Surrogate-model predictions

Q: What does surrogate HSE06 give for Cl in an interstitial position adjacent to O in an interstitial position (Cl_i–O_i) in diamond cubic Si?
A: The E_b (energy released on pairing) for neutral pair from neutral constituents is 0.65 eV.

Q: What does estimated HSE06 give for In interstitial migration in Hf1 O2 (P2_1/c) (monoclinic, singly positive)?
A: The migration barrier is 2.18 eV.

Q: What does ML-predicted HSE06 give for a Ge dopant on a Si site adjacent to a Pt dopant on a Si site (GeSi–PtSi) in 4H-SiC (remark: shallow levels aren't counted)?
A: The transition level ε(1-/2-) measured from the VBM is 2.55 eV.